Estimated by a model fitted to DFT

* Sr3SiO (100) on top of CuAlS2 (110): ML-r2SCAN+rVV10 work of separation 1.13 J/m²
* ZrGe2 (001) on top of FeSi2 (110): ML-r2SCAN+rVV10 (remark: this method failed a lab check: work of separation) work of separation 2.26 J/m²
* V3B2 (201) on top of Ni3S2 (10-11): ML-r2SCAN+rVV10 work of separation 3.18 J/m²
* Sr (001) bonded to rutile-structured IrO2 (110): ML-r2SCAN+rVV10 (remark: this method has passed no lab check, and failed one on pairs that react) work of separation 3.31 J/m²
* Ti3SiC2 (0001) on top of CoSn2 (100): ML-r2SCAN+rVV10 work of separation 3.08 J/m²
* Zr (0001) on top of RbNdS2 (0001): ML-r2SCAN+rVV10 (remark: this method failed a lab check: work of separation) work of separation 0.3 J/m²
* Nb (110) bonded to TiSi2 (010) (C49 type): ML-r2SCAN+rVV10 (remark: this method has passed no lab check, and failed one on pairs that react) work of separation 4.03 J/m²
* Ga4GeO8 (001) on top of MgH2 (110): ML-r2SCAN+rVV10 work of separation 2.05 J/m²